Approximate values from a learned model for known or invented materials

With an ML model of a learned potential, we obtain for amorphous Sr21.3Si15.9La7.1O39.6N16.2 a density of 4.30 g/cm3.

Calculations on Pm-3n V3Sb(110) on P3221 SiO2(01-11) with ML-r2SCAN+rVV10 (remark: this method failed a lab check) yield a W_sep of 2.99 J/m².

Calculations on a cubic niobium nitride (100)/orthorhombic ZrPtGe(100) stack with ML-r2SCAN+rVV10 (remark: this method failed a lab check) yield a W_sep of 2.79 J/m².

With ML-r2SCAN, we obtain for La8Ga2Bi (space group C2/m) a rigidity modulus of 15.0 GPa.

With ML-r2SCAN+rVV10 with HSE06 band edges, we obtain for rhenium(0001) in contact with rock salt-type sodium fluoride (110) an electron Schottky barrier of 3.28 eV.

Calculations on C10H9Cl2NO3 (space group Pm) with ML-r2SCAN+rVV10 yield a CBM effective mass of 6.7 m_e.

With ML-r2SCAN+rVV10 with HSE06 band edges, we obtain for the 1L-BiOI/rhenium(10-10) interface (remark: this method failed a lab check) an electron Schottky barrier of -0.52 eV.

Calculations on I4/mmm MoSi2(001) on Fm-3m GeTe(111) with ML-r2SCAN+rVV10 with HSE06 band edges (remark: this method failed a lab check) yield an electron Schottky barrier of 0.32 eV.

With ML-r2SCAN, we obtain for amorphous Mg17.2Al10.9Ta10.9O60.9 (remark: a learned potential made the glass) an energy of formation of -2.98 eV atom⁻¹.

With ML-r2SCAN, we obtain for RbBaTaO4 (space group P212121) a bulk modulus of 47.2 GPa.

With ML-r2SCAN, we obtain for TiSi on amorphous HfSiO4 (remark: a learned potential made the glass; this method failed a lab check) an effective work function of 4.05 eV.

Calculations on the 1L-phosphorene/arsenic(01-12) interface with ML-r2SCAN+rVV10 yield an ideal work of separation (unrelaxed) of 0.39 J/m².

With ML-HSE06, we obtain for CaIr(PO4)2 (space group C2/m) a high-frequency dielectric constant of 3.55.

Calculations on BaPdCuFeSe4 (space group C2) with ML-r2SCAN+rVV10 (remark: without LO-TO splitting) yield an ω_max(Γ) of 288 cm-1.

Calculations on calcium magnesium silicide (CaMgSi) (space group P4/nmm) with ML-PBEsol with spin–orbit coupling yield a room-temperature resistivity of 80 uOhm cm.

Calculations on the (201) Na3LiZnTeO6 surface (space group C2) (from the bulk band edges) with ML-HSE06 yield an IP of 6.06 eV.